Machine-learning estimates, not calculations

Calculations on the cubic SrTl(110)/cubic Ge(111) interface with ML-estimated r2SCAN+rVV10 (remark: this method failed a lab check: work of separation) yield a work of separation of 1.7 J/m².
Calculations on I4/mmm NbGa3(001) on I-4 Cu2ZnGeTe4(001) with ML-estimated r2SCAN+rVV10 (remark: this method failed a lab check: work of separation) yield a work of separation of 1.7 J/m².
With ML-estimated r2SCAN+rVV10, we obtain for P6/mmm YSi2(11-20) on P21 Te2O5(10-1) (remark: this method failed a lab check: work of separation) a work of separation of 2.8 J/m².
Calculations on Cmcm Sr2Ta2O7(010) on Pm-3m BaSnO3(100) with ML-estimated r2SCAN+rVV10 yield a work of separation of 1.2 J/m².
With ML-estimated r2SCAN+rVV10, we obtain for Fm-3m Pt(111) on Fm-3m ThSe(100) a work of separation of 3.8 J/m².
With ML-estimated r2SCAN+rVV10, we obtain for the hexagonal CaP(10-10)/cubic ZnAl2O4(100) interface a work of separation of 1.9 J/m².
Calculations on the fluorite-type NiSi2(111)/orthorhombic HfSi(001) interface with ML-estimated r2SCAN+rVV10 yield a work of separation of 2.9 J/m².
Calculations on the cubic GaAs(110)/sulvanite-type Cu3VSe4(110) interface with ML-estimated r2SCAN+rVV10 yield a work of separation of 0.8 J/m².